Machine-learning estimates for possibly hypothetical materials (not simulated directly):

Calculations on Ga6Ti5Y5 (Amm2) with ML-r2SCAN yield an energy of cohesion of 4.35 eV atom⁻¹.